Values estimated by a neural network for real and hypothetical materials (not calculations).

ML-r2SCAN run on amorphous Si91Mg9 oxynitride with 38% N (remark: a learned potential made the glass) finished: predicted band gap including tail states = 3.6 eV
ML-PBEsol run on cubic Mo2VNb6ScHf3 (space group Fm-3m, cubic) finished: room-temperature resistivity = 73 μΩ·cm
ML-HSE06 run on orthorhombic Ga2GeO5 (021) surface (space group Cmcm, orthorhombic), from the bulk band edges finished: valence band maximum below the vacuum level = 8.6 eV
ML-r2SCAN run on GaRuNi2 (space group P4/mmm) finished: heat of formation = -0.1 eV per atom
ML-r²SCAN+rVV10 run on cubic In2TaLi5Se8 (space group I-43m, cubic), neutral Se-site vacancy, μ_Se at the Se-rich limit finished: formation energy = 2.5 eV
ML-r2SCAN run on non-crystalline SiO2-B2O3-HfO2 (38.6 mol% HfO2 and 20.5 mol% B2O3, balance SiO2) (remark: a learned potential made the glass) finished: dielectric constant κ (static) = 7.1
ML-r2SCAN run on tetragonal SnCaP2 (space group I-42d, tetragonal) finished: Tr(κL)/3 of the isotopically pure material at 300 K (BTE, r2SCAN functional) = 2.0 W m⁻¹ K⁻¹
ML-r²SCAN+rVV10 run on monoclinic Hg3Na2Rb4Se6 (space group Cm, monoclinic) finished: mh = 1.7 m₀
ML-PBEsol with spin–orbit coupling run on orthorhombic Au3La2Sb (space group Pmm2, orthorhombic) finished: room-temperature resistivity = 64 μΩ·cm
ML-HSE06 run on orthorhombic GaLiB2O5 (space group Ima2, orthorhombic) finished: predicted bandgap = 6.2 eV
ML-r2SCAN run on trigonal HfAl2Sr3O8 (space group P-3m1, trigonal) finished: mh = 4 m₀
ML-HSE06 run on Cu2ZnPdO4 (space group Cmmm) finished: predicted bandgap = 1.9 eV